- cubic RhSi(110)/tetragonal Bi2OS2(001) stack: ML-r2SCAN+rVV10 (remark: this method failed a lab check) interface separation energy 0.90 J/m²
- Fm-3m Ir2P(110) on P63/mmc Ru(10-11), fit 4: ML-r2SCAN+rVV10 (remark: this method failed a lab check) interface separation energy 5.00 J/m²
- ζ-Fe2N-type W2C(010)/cubic LiCl(110) stack, coincidence cell 2: ML-r2SCAN+rVV10 (remark: this method failed a lab check) interface separation energy 1.03 J/m²
- hexagonal TaB2(10-12)/hexagonal Al5C3N(0001) stack: ML-r2SCAN+rVV10 (remark: this method failed a lab check) interface separation energy 2.11 J/m²
- rhombohedral ZnGeO3(0001)/orthorhombic FeP2(010) stack: ML-r2SCAN+rVV10 (remark: this method failed a lab check) interface separation energy 0.61 J/m²
- trigonal Ac2O3(0001)/tetragonal Cu2CdSnS4(001) stack: ML-r2SCAN+rVV10 (remark: this method failed a lab check) interface separation energy 0.69 J/m²
- orthorhombic Ni2Si(100)/monoclinic ScAl3N4(010) [wurtzite (11-20)] stack: ML-r2SCAN+rVV10 (remark: this method failed a lab check) interface separation energy 2.43 J/m²
- R-3 CaPdF6(01-12) on Fd-3m Si(100): ML-r2SCAN+rVV10 (remark: this method failed a lab check) interface separation energy 4.25 J/m²
- Pm-3m LaPb3(110) on Cmc21 Ag5SbS4(010): ML-r2SCAN+rVV10 (remark: this method failed a lab check) interface separation energy 1.20 J/m²
- cubic GeTe(110)/monoclinic Pt3Si(110) stack: ML-r2SCAN+rVV10 (remark: this method failed a lab check) interface separation energy 1.99 J/m²
- cubic PbS(100)/hexagonal LiPd(10-10) stack: ML-r2SCAN+rVV10 (remark: this method failed a lab check) interface separation energy 1.52 J/m²
- Fm-3m Co2FeSi(110) on Pm-3m BaSnO3(110): ML-r2SCAN+rVV10 (remark: this method failed a lab check) interface separation energy 1.86 J/m²
- orthorhombic RuB2(100)/cubic Si(110) stack, coincidence cell 3: ML-r2SCAN+rVV10 (remark: this method failed a lab check) interface separation energy 3.09 J/m²
- hexagonal K3Sb(0001)/rhombohedral Al2O3(0001) stack: ML-r2SCAN+rVV10 (remark: this method failed a lab check) interface separation energy 1.28 J/m²
- tetragonal KAgO(101)/rhombohedral Al2O3(01-12) stack: ML-r2SCAN+rVV10 (remark: this method failed a lab check) interface separation energy 0.96 J/m²
- hexagonal AlN(11-20)/cubic BaTe(100) stack: ML-r2SCAN+rVV10 (remark: this method failed a lab check) interface separation energy 0.63 J/m²
- P63/mmc Mg(10-11) on Cm B4C(010): ML-r2SCAN+rVV10 (remark: this method failed a lab check) interface separation energy 2.98 J/m²
- hexagonal FeSn(0001)/tetragonal PdSe(001) stack: ML-r2SCAN+rVV10 (remark: this method failed a lab check) interface separation energy 2.12 J/m²
- face-centered cubic Rh(100)/orthorhombic FeSe2(101) stack: ML-r2SCAN+rVV10 (remark: this method failed a lab check) interface separation energy 2.68 J/m²
- trigonal La2O2S(01-11)/monoclinic HfZrO4(001) [ferroelectric hafnia (100)] stack: ML-r2SCAN+rVV10 (remark: this method failed a lab check) interface separation energy 1.48 J/m²
- Fm-3m Au(100) on I4/mcm TiSb2(110): ML-r2SCAN+rVV10 (remark: this method failed a lab check) interface separation energy 2.24 J/m²
- Pm-3m PrB6(111) on F-43m GaSb(110): ML-r2SCAN+rVV10 (remark: this method failed a lab check) interface separation energy 0.72 J/m²
- hexagonal NbN(10-10)/rhombohedral BaSnF6(01-12) stack: ML-r2SCAN+rVV10 (remark: this method failed a lab check) interface separation energy 0.43 J/m²
- B2 TmTl(111)/cubic Rb2SnCl6(111) stack: ML-r2SCAN+rVV10 (remark: this method failed a lab check) interface separation energy 1.76 J/m²